Calculated results with some random noise added

We ran approximate HSE06 on a substitutional silicon impurity at the hafnium site adjacent to an oxygen vacancy defect (Si_Hf–Vac_O) in hafnium oxide (HfO2) [No. 29] and found that its binding energy (positive if they attract) (between neutral defects) is 0.45 eV.

We ran approximate HSE06 on a substitutional calcium impurity at the tin site (Ca_Sn) in rutile SnO2 [No. 136] and found that its transition level above valence band (-1/-2) is 1.27 eV.

When a substitutional boron impurity at the gallium site adjacent to a substitutional zinc impurity at the gallium site (B_Ga–Zn_Ga) in wurtzite GaN [No. 186] is calculated with approximate HSE06, the binding energy (positive if they attract) (Fermi level at the valence band's top) is 0.5 eV.

When molybdenum hopping between interstitial positions in Ge [No. 227] (diamond-cubic, charge state +1, unpaired electrons: 1) is calculated with approximate HSE06 (remark: The search reached its limit of time before it had tried every likely hop, so a lower path is likelier than usual; The program warned of excitonic_instability at the lowest form or on the highest hop, so an electronic state may not be the lowest; If the spin changes on the way, to 3 unpaired electrons, the barrier in r2SCAN could be as low as 0.68 eV; If the spin changes on the way, to 5 unpaired electrons, the barrier in r2SCAN in the smaller cell could be as low as 0.83 eV), the migration barrier (in all three dimensions) is 1.24 eV.

When a substitutional gallium impurity at the aluminum site adjacent to the nitrogen self-interstitial (Ga_Al–N_i) in wurtzite AlN [No. 186] is calculated with approximate HSE06, the transition level above valence band (+2/+1) is 1.17 eV.

When molybdenum hopping between interstitial positions in aluminum oxide (Al2O3) [No. 167] (corundum, charge state +2, unpaired electrons: 2) is calculated with approximate r²SCAN (remark: 1 of the search's elastic bands or relaxations gave no result, which could hide a lower path), the migration barrier (along [0 0 1]) is 3.69 eV.

When a substitutional arsenic impurity at the silicon site adjacent to a substitutional oxygen impurity at the carbon site (As_Si–O_C) in 4H-SiC is calculated with approximate HSE06, the binding energy (positive if they attract) (Fermi level at the valence band's top) is -1.52 eV.

When Sc on Hf's site next to Y on Hf's site in HfZrO4 [Pc] (an ordered alloy) is calculated with approximate HSE06, the binding energy (positive if they attract) (Fermi level at the conduction band's bottom) is -0.37 eV.